Approximate values from a learned model for known or invented materials (not first-principles results).

Q: What does ML-DD-RSH-CAM give for the Pt_{O} defect in Ba(IO3)2·H2O in C2/c (remark: further charges may be stable)?
A: The transition level above valence band (+1/0) is 3.34 eV.